Machine-learning estimates for real and hypothetical materials

We ran ML-HSE06 hybrid DFT on a (100) slab of calcium silver phosphide Ca2AgP (space group P2_1/m, #11) (from the bulk band edges) and found that its ionization potential (IP) is 3.00 eV. We ran ML-r2SCAN meta-GGA on a (100) slab of lithium silver fluoride Li2AgF4 (space group P2_1/c, #14) (from the bulk band edges) and found that its ionization potential (IP) is 6.99 eV. When the (110) surface of Fr2BiCuCl6 (space group Fm-3m) (from the bulk band edges) is calculated with ML-r²SCAN+rVV10, the ionization potential (IP) is 4.95 eV. When a (10-11) slab of barium sodium strontium arsenide Ba3Na3Sr6As7 (space group P-3m1, #164) (from the bulk band edges) is calculated with ML-r²SCAN+rVV10, the ionization potential (IP) is 2.87 eV. We ran ML-r2SCAN meta-GGA on a (10-10) slab of Rb2NaC6N9 (space group P6_3/m, #176) (from the bulk band edges) and found that its ionization potential (IP) is 5.87 eV. When a (11-20) slab of silver bismuth sulfide Ag3BiS3 (space group R3c, #161) (from the bulk band edges) is calculated with ML-HSE06 hybrid DFT, the ionization potential (IP) is 5.45 eV. When a (10-11) slab of barium magnesium silver phosphide BaMgAg2P2 (space group P-3m1, #164) (from the bulk band edges) is calculated with ML-HSE06 hybrid DFT, the ionization potential (IP) is 3.06 eV. We ran ML-r²SCAN+rVV10 on a (111) slab of rock-salt lithium hydride (from the bulk band edges) and found that its ionization potential (IP) is 4.50 eV.